{"formula": "β-Al0.5In0.5GaO3/β-Al1.5Ga0.5O3 heterojunction, pseudomorphic on β-AlGaO3(010)", "xc": "an ML model of a dielectric-dependent hybrid + SOC", "remark": "this method failed a lab check", "hole barrier from the first layer into the second [eV]": 0.45}
{"formula": "La(IO3)3", "sg": "Cc, No. 9", "xc": "ML-r2SCAN", "electronic permittivity": 3.73}
{"formula": "KSc2MnInS6", "sg": "R3m, No. 160", "xc": "ML-r2SCAN", "electronic permittivity": 5.90}
{"formula": "sodium mercury tin telluride (Na2HgSnTe4)", "sg": "P1, No. 1", "xc": "ML-r2SCAN+rVV10", "formation energy [eV/atom]": -0.53}
{"formula": "K3LiC3SN4", "sg": "P3, No. 143", "xc": "ML-r2SCAN", "mean electron effective mass [m_e]": 1.04}
{"formula": "Si0.125Ge0.875/Si0.3125Ge0.6875 heterojunction, pseudomorphic on Si0.625Ge0.375(110)", "xc": "ML-HSE06 + SOC", "remark": "this method failed a lab check", "hole barrier from the first layer into the second [eV]": 0.20}
{"formula": "Ba4YAg5", "sg": "P4/mmm", "xc": "ML-r2SCAN", "plasma frequency [eV]": 3.97}
{"formula": "Fe5Pd3 intermetallic", "sg": "C2/m, No. 12", "xc": "ML-r2SCAN", "bulk modulus [GPa]": 171}
{"formula": "non-crystalline La0.57Y0.43Ox", "xc": "ML-r2SCAN with HSE06's shift", "remark": "a learned potential made the glass; this method failed a lab check", "predicted Tauc gap [eV]": 5.02}
{"formula": "barium aluminum niobium oxide (Ba2AlNbO6)", "sg": "Pmc2_1, No. 26", "xc": "ML-r2SCAN", "mean electron effective mass [m_e]": 1.44}
{"formula": "Nb4VSn2", "sg": "R-3m", "case": "neutral V vacancy, V-rich", "xc": "ML-r2SCAN", "formation energy [eV]": 1.57}
{"formula": "bilayer of PdTeSe", "xc": "ML-r2SCAN+rVV10", "remark": "this method failed a lab check", "work of separation [J/m²]": 0.597}
{"formula": "ScMnPd2", "sg": "P4/mmm", "case": "(101) surface", "xc": "ML-r2SCAN", "work function [eV]": 3.89}
{"formula": "BaAs2Se4", "sg": "I-42d, No. 122", "xc": "ML-HSEsol", "formation energy [eV/atom]": -0.74}
{"formula": "non-crystalline Ge0.49Te0.3Pb0.21O1.79", "xc": "ML-r2SCAN+rVV10", "remark": "a learned potential made the glass", "density [g/cm³]": 5.57}
{"formula": "RuAl(110) on KBr(001) (rock salt structure)", "xc": "ML-r2SCAN+rVV10 with HSE06 band edges", "electron barrier [eV]": 2.13}